Ca3Ge4Sb3Te9As (P1, no. 1)
functional: ML-r2SCAN and r2SCAN+rVV10
refractive index (RI): 4.3

CaLaAg6Pd2B2 (P6/mmm, no. 191)
functional: ML-r2SCAN meta-GGA
Debye velocity: 2.2 km s⁻¹